Crystal, Space group, System, Functional, Ead of H using RPBE [eV]
PtAu11Bi6Sb12Ni6, "P-3, no. 147", (10-10) surface, ML-RPBE, 0.03